# Properties predicted by machine learning for materials that may not exist (not calculations)

| Crystal | Space group | Functional | Formation energy [eV/atom] |
|---|---|---|---|
| zinc cobalt silicide (Zn3Co2Si) | Fd-3m, #227 | ML-r2SCAN meta-GGA | -0.15 |